Estimated by a model fitted to DFT

## silicon, substitutional Sn atom neighboring a substitutional Pd atom
ML-predicted DFT-HSE06 results
binding energy (positive if they attract) (Fermi level at the valence band's top): 0.24 eV

## hexagonal lanthana in P-3m1, Si atom occupying a La lattice site neighboring an Al atom occupying a La lattice site
estimated DFT-HSE06 results
remark: shallow levels aren't counted
transition level above valence band (+2/+1): 0.67 eV

## gallium nitride, missing N atom neighboring a S atom occupying a N lattice site
ML-estimated DFT-HSE06 results
remark: shallow levels aren't counted
transition level above valence band (+2/+1): 2.43 eV

## h-BN in P63/mmc, Ga on B's site next to Na on B's site
estimated DFT-HSE06 results
remark: shallow levels aren't counted
transition level above valence band (+1/0): 0.22 eV

## bixbyite indium(III) oxide, As atom occupying an O lattice site neighboring an As atom occupying an O lattice site
ML-estimated DFT-HSE06 results
binding energy (positive if they attract) (As_O(0) + As_O(0) → As_O–As_O(0)): 2.05 eV

## gallium arsenide, Fe at an interstitial site neighboring a Na atom occupying a Ga lattice site
ML-estimated DFT-HSE06 results
binding energy (positive if they attract) (Na_Ga(-1) + Fe_i(+1) → Na_Ga–Fe_i(0)): 0.91 eV

## aluminum nitride, Zn atom occupying an Al lattice site neighboring a Mn atom occupying an Al lattice site
estimated DFT-HSE06 results
binding energy (positive if they attract) (Mn_Al(+1) + Zn_Al(0) → Mn_Al–Zn_Al(+1)): 0.92 eV

## theta-Al2O3 in C2/m, Mg on Al's site next to interstitial F
ML-estimated DFT-HSE06 results
binding energy (positive if they attract) (Mg_Al(-1) + F_i(+1) → Mg_Al–F_i(0)): 1.15 eV

## MgO in Fm-3m, Li on Mg's site next to interstitial Cu
ML-DFT-HSE06 results
binding energy (positive if they attract) (between neutral defects): 6.57 eV

## m-zirconium dioxide, W atom occupying a Zr lattice site neighboring a Mn atom occupying a Zr lattice site
surrogate DFT-HSE06 results
remark: shallow levels aren't counted
transition level above valence band (+2/+1): 1.53 eV

## Si2N2O in Cmc21, Mn on Si's site next to Ta on Si's site
ML-predicted DFT-HSE06 results
binding energy (positive if they attract) (between neutral defects): 3.04 eV

## 4H-silicon carbide in P63mc, missing C atom neighboring a Zr atom occupying a C lattice site
ML-estimated DFT-HSE06 results
binding energy (positive if they attract) (between neutral defects): 2.41 eV

## α-quartz SiO2 in P3221, interstitial Li next to interstitial N
ML-estimated DFT-HSE06 results
remark: shallow levels aren't counted
transition level below conduction band (+2/+1): 6.71 eV

## cadmium telluride, Mn diffusing interstitially, neutral charge state
ML-predicted DFT-HSE06 results
migration barrier: 0.42 eV

## monoclinic hafnia in P21/c, F at an interstitial site neighboring a Li atom occupying a Hf lattice site
surrogate DFT-HSE06 results
remark: shallow levels aren't counted
transition level above valence band (-2/-4): 2.53 eV

## zinc-blende boron arsenide, Mn diffusing interstitially, 1+ charge state
ML-DFT-r2SCAN results
migration barrier: 1.32 eV

## zinc oxide, Ni at an interstitial site neighboring C at an interstitial site
ML-DFT-HSE06 results
binding energy (positive if they attract) (C_i(+1) + Ni_i(+1) → C_i–Ni_i(+2)): 0.05 eV

## β-silicon nitride, C at an interstitial site neighboring an O atom occupying a N lattice site
estimated DFT-HSE06 results
remark: shallow levels aren't counted
transition level above valence band (-1/-3): 5.47 eV

## InGaZnO4 in P2/m, Fe on In's site next to Li on Zn's site, an ordered alloy
ML-predicted DFT-HSE06 results
binding energy (positive if they attract) (Fe_In(+1) + Li_Zn(0) → Fe_In–Li_Zn(+1)): 0.28 eV

## diamond-cubic Ge in Fd-3m, N on Ge's site next to Ti on Ge's site
ML-predicted DFT-HSE06 results
binding energy (positive if they attract) (N_Ge(0) + Ti_Ge(0) → N_Ge–Ti_Ge(0)): 0.87 eV

## rutile tin dioxide in P42/mnm, H at an interstitial site neighboring a Mg atom occupying a Sn lattice site
estimated DFT-HSE06 results
binding energy (positive if they attract) (Mg_Sn(-2) + H_i(+1) → Mg_Sn–H_i(-1)): 1.41 eV

## HZO in Pc, Na atom occupying a Zr lattice site neighboring an Al atom occupying a Hf lattice site, compositionally ordered alloy
estimated DFT-HSE06 results
remark: shallow levels aren't counted
transition level above valence band (0/-1): 1.12 eV

## Cu2O in Pn-3m, Ga on Cu's site next to Na on Cu's site
ML-estimated DFT-HSE06 results
binding energy (positive if they attract) (Fermi level at the valence band's top): 0.13 eV

## β-gallium(III) oxide, Co at an interstitial site neighboring a missing O atom
estimated DFT-HSE06 results
binding energy (positive if they attract) (v_O(0) + Co_i(+2) → v_O–Co_i(+2)): 0.41 eV

## zinc-blende SiGe in F-43m, N on Ge's site next to a vacancy of Ge, an ordered alloy
surrogate DFT-HSE06 results
binding energy (positive if they attract) (N_Ge(0) + v_Ge(0) → N_Ge–v_Ge(0)): 0.99 eV

## 2H-WSe2 in P63/mmc, P on Se's site next to P on Se's site
ML-DFT-HSE06 results
binding energy (positive if they attract) (between neutral defects): 0.46 eV

## tungstenite (tungsten disulfide) in P63/mmc, Ti atom occupying a W lattice site neighboring an As atom occupying a W lattice site
ML-DFT-HSE06 results
binding energy (positive if they attract) (As_W(-1) + Ti_W(-2) → As_W–Ti_W(-3)): -0.96 eV